Machine-learning estimates, not calculations

| Crystal | Space group | Case | Functional | Remark | Result |
|---|---|---|---|---|---|
| HfSiO4 | I41/amd | B on Si's site next to Ta on Hf's site | ML-DFT-HSE06 | - | pairing energy (> 0 is attractive) for (B_Si-Ta_Hf)[+] from B_Si[0] + Ta_Hf[+] 0.2 eV |
| ZrO2 | P21/c | Ag migration by the vacancy mechanism, monoclinic, on Zr's site, paired with a vacancy of Zr, charge -6 | estimated DFT-HSE06 | - | migration barrier 2.31 eV |
| silicon carbide | P63mc, #186 | diffusion of Si-site Hf via Si vacancies, 4H, q = 0 | estimated DFT-HSE06 | - | migration barrier 5.61 eV |
| rutile tin dioxide | - | substitutional B impurity at the Sn site paired with Be in an interstitial position | estimated DFT-HSE06 | shallow levels aren't counted | double donor level (2+/+) below Ec 2.82 eV |
| beta-gallium(III) oxide | C2/m, #12 | substitutional Mo impurity at the Ga site paired with a substitutional P impurity at the Ga site | ML-DFT-HSE06 | - | pairing energy (> 0 is attractive) for (Mo_Ga-P_Ga)[3+] from Mo_Ga[+] + P_Ga[2+] -0.51 eV |
| 2H-aluminum nitride | - | substitutional As impurity at the N site paired with a substitutional Te impurity at the N site | ML-predicted DFT-HSE06 | - | pairing energy (> 0 is attractive) for neutral pair from neutral constituents 0.31 eV |
| ordered Hf0.5Zr0.5O2 | Pc, #7 | substitutional Si impurity at the Hf site paired with a native O interstitial, modeled as an ordered alloy | ML-estimated DFT-HSE06 | - | pairing energy (> 0 is attractive) for (Si_Hf-O_i)[2-] from Si_Hf[0] + O_i[2-] 0.92 eV |
| monoclinic hafnia | - | substitutional Na impurity at the Hf site paired with Cu in an interstitial position | ML-predicted DFT-HSE06 | shallow levels aren't counted | donor level (+/0) below Ec 4.93 eV |
| aluminum oxide | R-3c, #167 | interstitial Cr (Cr_i) diffusion, corundum, q = 0 | surrogate DFT-r2SCAN | - | migration barrier 2.9 eV |
| hexagonal La2O3 | P-3m1 | F on O's site next to Zr on La's site | ML-estimated DFT-HSE06 | shallow levels aren't counted | transition level (2+/0) above Ev 4.69 eV |
| IGZO | P2/m, #10 | substitutional Nb impurity at the In site paired with antisite Zn on the Ga sublattice, modeled as an ordered alloy | surrogate DFT-HSE06 | - | pairing energy (> 0 is attractive) for (Nb_In-Zn_Ga)[+] from Nb_In[2+] + Zn_Ga[-] 0.69 eV |
| zinc-blende InP | F-43m | interstitial Co next to interstitial N | ML-predicted DFT-HSE06 | - | pairing energy (> 0 is attractive) for (Co_i-N_i)[+] from Co_i[+] + N_i[0] 0.77 eV |
| diamond cubic silicon | Fd-3m, #227 | Pd on a lattice site paired with Se on a lattice site | ML-estimated DFT-HSE06 | - | pairing energy (> 0 is attractive) for (Pd_Si-Se_Si)[+] from Pd_Si[0] + Se_Si[+] 1.34 eV |
| bixbyite yttria | - | substitutional Ag impurity at the Y site paired with a substitutional As impurity at the O site | ML-DFT-HSE06 | - | pairing energy (> 0 is attractive) for (Ag_Y-As_O)[3-] from Ag_Y[2-] + As_O[-] 0.24 eV |
| rutile titanium dioxide | - | substitutional La impurity at the Ti site paired with Fe in an interstitial position | ML-estimated DFT-HSE06 | shallow levels aren't counted | double donor level (2+/+) below Ec 2.21 eV |
| α-quartz silica | - | substitutional C impurity at the Si site paired with a substitutional Ca impurity at the Si site | ML-DFT-HSE06 | - | pairing energy (> 0 is attractive) for (C_Si-Ca_Si)[2-] from C_Si[0] + Ca_Si[2-] 1.13 eV |